Calculated results with some random noise added

{"formula": "monoclinic HfO2", "sg": "P2_1/c", "case": "strontium-strontium pair (Sr_{Hf}–Sr_{Hf})", "xc": "approximate DFT-HSE06", "remark": "the host may rearrange around Sr_Hf–Sr_Hf(+1); a lower state of Sr_Hf–Sr_Hf(+1) may be missing; the host may rearrange around Sr_Hf–Sr_Hf(0)", "donor level (+1/0) below Ec [eV]": 4.63}
{"formula": "α-Al2O3", "case": "carbon-titanium pair (C_{Al}–Ti_{Al})", "xc": "approximate DFT-HSE06", "remark": "C_Al–Ti_Al(-3) has rearranged away from the named sites; C_Al–Ti_Al(-4) has rearranged away from the named sites; the host may rearrange around C_Al–Ti_Al(-4)", "transition level (−3/−4) below Ec [eV]": 1.65}
{"formula": "alpha-quartz SiO2", "case": "tin-vacancy pair (Sn_{Si}–V_{O})", "xc": "approximate DFT-HSE06", "remark": "the host may rearrange around Sn_Si–v_O(-2)", "double acceptor level (−1/−2) below Ec [eV]": 0.67}